| Formula | Symmetry | Case | Functional | Remark | Result |
|---|---|---|---|---|---|
| a-SiO2/a-HfO2 interface with UO_x interlayer (U dose 10.9×10¹⁴ cm⁻²) | - | - | ML-r2SCAN | a learned potential made the glass; this method failed a lab check; the HfO2 is largely crystalline | threshold voltage shift -0.257 V |
| ThNi2As | P21/c, No. 14 | - | ML-HSE06 | - | predicted energy gap 0.00 eV |
| CaDy2O4 | Fd-3m | - | ML-r2SCAN+rVV10 | - | heat of formation -3.70 eV/atom |
| PZT 40/60 (Pb5Zr2Ti3O15) | Pmm2, No. 25 | Ho atom occupying a Pb lattice site | an ML model of the study of a defect (r2SCAN, against HSE06's band edges, with one trapped carrier's self-interaction removed) | further charges may be stable | defect formation energy (DFE) with EF at the center of the band gap, under defect-favoring growth conditions 0.26 eV |